Cr$_{4}$ZnCuTe$_{8}$ (F-43m); ML-r²SCAN; spin polarisation at Fermi level: 46 %
Ir$_{3}$Rh$_{4}$Ni$_{2}$ (C2/m); ML-r²SCAN; spin polarisation at Fermi level: 0 %